Neural-network predictions for possibly hypothetical materials

Compound & Space group & Method & Energy of the lowest non-ferromagnetic order relative to the ferromagnetic state [meV per magnetic atom] \\
\hline
Ba1 La4 Ni1 O12 Ti2 & R-3 & ML-r2SCAN+U & -2 \\
Ba2 Mo1 O5 & C2/m & ML-r2SCAN+U & -2 \\